Estimates for ideal, clean interfaces

According to ML-predicted r²SCAN+rVV10, AlB2-type ThNi2 (10-10) deposited on cubic Pd3Sn (111) has a work of separation per unit area of 3.19 J m-2.
According to ML-predicted r²SCAN+rVV10, cubic ScAl3 (110) deposited on trigonal IrGe4 (10-11) has a work of separation per unit area of 2.12 J m-2.
According to ML-predicted r²SCAN+rVV10, TiAl3-type NbGa3 (001) deposited on CrB-type TaB (111) has a work of separation per unit area of 3.64 J m-2.
At the ML-predicted r²SCAN+rVV10 level, hexagonal TiB2 (0001) deposited on orthorhombic ScGe (111) shows a work of separation per unit area of 3.53 J m-2.